Machine-learning estimates, not calculations

Formula  Space group  System  Theory  Remark  Result
wurtzite AlN  -  Cr_i migration, q=+1  surrogate r2SCAN  -  migration barrier 2.13 eV
wurtzite ZnO  P6_3mc  Sn dopant on a Zn site adjacent to interstitial O  ML-estimated HSE06  shallow levels aren't counted  double donor level (2+/+) above E_v 2 eV
α-SnO  P4/nmm  P on Sn's site next to S on O's site  surrogate HSE06  -  binding energy of the complex (P_Sn′ + S_O^{×} → (P_Sn-S_O)′, positive if bound) 0.39 eV
cubic CaF2  -  In dopant on a Ca site adjacent to the O interstitial  ML-HSE06  -  binding energy of the complex (In_Ca^{•} + O_i′ → (In_Ca-O_i)^{×}, positive if bound) 0.73 eV
hexagonal GaN  -  Be dopant on a Ga site adjacent to an Y dopant on a Ga site  ML-HSE06  -  binding energy of the complex (neutral defects, positive if bound) 0.36 eV
diamond cubic Si  Fd-3m  Ni interstitial adjacent to the O interstitial  ML-estimated HSE06  -  binding energy of the complex (neutral defects, positive if bound) 0.36 eV
hafnon (HfSiO4)  -  N dopant on an O site adjacent to the Mn interstitial  ML-HSE06  -  binding energy of the complex (E_F = E_v + E_g/2, positive if bound) 1.6 eV
beta-Ga2O3  -  Be dopant on a Ga site adjacent to the Cr interstitial  ML-predicted HSE06  -  binding energy of the complex (n-type limit, E_F = E_c, positive if bound) 0.64 eV
alpha-quartz SiO2  -  Ag dopant on a Si site adjacent to the F interstitial  estimated HSE06  -  binding energy of the complex (Ag_Si′ + F_i^{×} → (Ag_Si-F_i)′, positive if bound) 1.65 eV
sinoite (Si2N2O)  -  F dopant on an O site adjacent to the Co interstitial  ML-HSE06  -  binding energy of the complex (F_O′ + Co_i^{×} → (F_O-Co_i)′, positive if bound) 0.74 eV
ZB InP  -  Sc dopant on an In site adjacent to an In vacancy defect  surrogate HSE06  -  binding energy of the complex (Sc_In^{×} + Vac_In′′′ → (Sc_In-Vac_In)′′′, positive if bound) 0.02 eV
monoclinic ZrO2  P21/c  La on Zr's site next to interstitial K  surrogate HSE06  shallow levels aren't counted  donor level (+/0) above E_v 0.6 eV
cuprite Cu2O  -  Pt_i migration, q=0  ML-HSE06  -  migration barrier 0.86 eV
diamond-cubic Ge  Fd-3m  C on Ge's site next to Sb on Ge's site  ML-HSE06  shallow levels aren't counted  donor level (+/0) above E_v 0.64 eV
3C-GaP  -  N dopant on a P site adjacent to the Co interstitial  ML-HSE06  -  binding energy of the complex (N_P^{×} + Co_i^{×} → (N_P-Co_i)^{×}, positive if bound) 0.31 eV
In2O3  Ia-3  Cl migration by the interstitial mechanism, bixbyite, charge +3  surrogate r2SCAN  -  migration barrier 1.55 eV